Predictions of a model fitted to DFT for known or invented materials (not calculations)

ML-DFT-r2SCAN run on copper silver selenide (Cu4Ag3Se) [Cmcm, No. 63] finished: estimated band gap = 0.00 eV
ML-r2SCAN+rVV10 run on vanadium bismuth oxide (V5Bi2O2) [P4/mmm, No. 123], neutral Bi vacancy (Vac_Bi), Bi-rich finished: energy of formation = 1.46 eV
ML-r2SCAN with HSE06 band edges run on SiGe(110) covered by CuAl (remark: this method failed a lab check) finished: n-type Schottky barrier height = 0.73 eV
ML-r2SCAN with HSE06 band edges run on Sr3Mg5Be2As5F5 [Pc, No. 7], Sr on the Mg site (Sr_Mg) (remark: further charges may be stable) finished: (+1/0) donor level above the valence band = 0.06 eV